Approximate values from a learned model for known or invented materials

Crystal, Symmetry, System, Method, Remark, Result
Ca₂SnO₄ (calcium orthostannate), "Pbam, #55", antimony at the tin position (Sb_Sn), ML-r2SCAN with HSE06 band edges, further charges may be stable, trap level Et − Ev (1+/0) 3.86 eV
Be₃ZnRe₄N₁₂, "R-3c, #167", -, ML-r2SCAN meta-GGA, -, electronic dielectric constant 10.2
Al₅Ni₂₉Sb₂P₃, "Cmme, #67", -, ML-r2SCAN meta-GGA, -, formation energy from the elements -0.36 eV/atom
NbV16Si7Mo7Pb, Ama2, -, ML-r2SCAN meta-GGA, -, shear modulus G 108 GPa
TaNi₃(001)/Al(110), -, -, ML-r2SCAN+rVV10, this method failed a lab check, work of separation W_sep 4.02 J/m2
VCrP, "P-62m, #189", -, ML-r2SCAN meta-GGA, -, plasma energy ħω_p 1.94 eV
Ga₂SrNb₄O₈, "P2/c, #13", -, ML-HSE06 hybrid DFT, -, formation energy from the elements -2.31 eV/atom
RuO₂–Si(110) interface, -, -, ML-r2SCAN meta-GGA, -, interface energy -5.70 J/m2
MgY2As2Te, I4/mmm, -, ML-r2SCAN+rVV10, -, estimated Eg 0.00 eV
"Mg₀.₃₇₅Hg₀.₆₂₅S/InSb₀.₀₆₂₅As₀.₉₃₇₅ heterojunction, strained to MgS₀.₂₅Te₀.₇₅ (001)", -, -, ML-HSE06 + SOC, this method failed a lab check, conduction band lineup (InAs₀.₉₃₇₅Sb₀.₀₆₂₅ measured from Hg₀.₆₂₅Mg₀.₃₇₅S) -0.14 eV
(010)-oriented CaNIn₂ surface, "Cmcm, #63", -, ML-r2SCAN meta-GGA, -, adsorption energy of OH calculated with the r²SCAN functional -1.08 eV
(210)-oriented CaPtO₃ surface, "I4/m, #87", -, an ML model of the study of adsorption in HSE06 (starting from r2SCAN's structures), -, F adsorption energy (HSE06) -0.32 eV
MnCu₁₂Ga₃, "P4/mmm, #123", -, ML-r2SCAN meta-GGA, -, plasma energy ħω_p 6.14 eV
"Zn₀.₅Hg₀.₅S/Ga₀.₅Al₀.₅As heterojunction, strained to GaAs (110)", -, -, ML-HSE06 + SOC, this method failed a lab check, conduction band lineup (Al₀.₅Ga₀.₅As measured from Hg₀.₅Zn₀.₅S) 1.18 eV
Co₇₃Zr₁₇B₁₀ metallic glass, -, -, ML-r2SCAN meta-GGA, a learned potential made the glass; the modulus is about 15% above a fully relaxed glass's, Young's modulus 141 GPa
Ce₃Co₂BC₄, "Pmm2, #25", "C_Ce + Ce_C antisite pair, charge: 0", ML-r2SCAN meta-GGA, -, energy required to interchange two atoms on nearby lattice sites 7.51 eV
Sr₆Y₂Al₄O₁₅, "C2, #5", tin at the oxygen position (Sn_O), ML-HSE06 hybrid DFT, further charges may be stable, trap level Et − Ev (0/1-) 3.85 eV
La4Ni3S8, I4/mmm, "La migration by the interstitial mechanism, charge: 3, path: the easiest", ML-HSE06 on a learned potential's paths, -, diffusion energy barrier 2.56 eV
a-Al₀.₈Sn₀.₂O₁.₆/Si insulator-semiconductor interface, -, -, ML-r2SCAN with hybrid band edges, a learned potential made the glass; this method failed a lab check, conduction band lineup (Al₀.₈Sn₀.₂O₁.₆ measured from Si) 0.32 eV
(31-1)-oriented Ca₂IrGe₂ surface, "C2/m, #12", -, ML-r2SCAN meta-GGA, -, electron work function 3.40 eV
crystalline NbN on amorphous Al2O3, -, -, ML-r2SCAN meta-GGA, a learned potential made the glass; this method failed a lab check, gate electrode EWF 3.42 eV
La₃AuRu₂, "P4/mmm, #123", -, ML-r2SCAN meta-GGA, -, room-temperature resistivity 33.0 uOhm cm
Na2CsAlAs2Se, P2/m, -, ML-r2SCAN meta-GGA, -, r2SCAN high-frequency relative permittivity 5.59
trigonal Pr₂O₃(01-11) on top of TlInS₂(0001), -, -, ML-r2SCAN+rVV10 with HSE06 band edges, 4f levels left out, valence band lineup (Pr₂O₃ measured from TlInS₂) -2.06 eV